{"formula": "monoclinic MgZrTa2Al4", "sg": "P2/m", "xc": "ML-r2SCAN", "crystal binding energy relative to isolated atoms [eV atom⁻¹]": 5.01}